amorphous Si92O8 at 2.470 g/cm³ by ML-r2SCAN (remark: a learned potential made the glass) => static dielectric constant 16.8
a-Al$_{28.4}$Ga$_{11.6}$O$_{60}$ by ML-r2SCAN (remark: a learned potential made the glass) => static dielectric constant 9.4
amorphous Sb47Ge6Se39S8 by ML-r2SCAN (remark: a learned potential made the glass) => static dielectric constant 28.0
amorphous Ti70Ta26As4 oxide by ML-r2SCAN (remark: a learned potential made the glass) => static dielectric constant 25.9
amorphous Mo45Hf39La16 oxide by ML-r2SCAN (remark: a learned potential made the glass) => static dielectric constant 16.2
a-Ga$_{29.2}$La$_{10.8}$O$_{60}$ by ML-r2SCAN (remark: a learned potential made the glass) => static dielectric constant 14.9
amorphous Al59Si24Zr11Hf6 oxynitride with 35% N by ML-r2SCAN (remark: a learned potential made the glass) => static dielectric constant 10.9
a-Mg$_{15.8}$Zr$_{10.4}$Ti$_{8.9}$Si$_{3.5}$O$_{61.4}$ by ML-r2SCAN (remark: a learned potential made the glass) => static dielectric constant 17.0
amorphous Al73Si18La9 oxide by ML-r2SCAN (remark: a learned potential made the glass) => static dielectric constant 9.1
amorphous Se67Ge33 oxide by ML-r2SCAN (remark: a learned potential made the glass) => static dielectric constant 8.1
a-In$_{37.7}$Sr$_{2.8}$O$_{59.4}$ by ML-r2SCAN (remark: a learned potential made the glass) => static dielectric constant 15.6
amorphous Ge37Sb18As10Se35 by ML-r2SCAN (remark: a learned potential made the glass) => static dielectric constant 23.1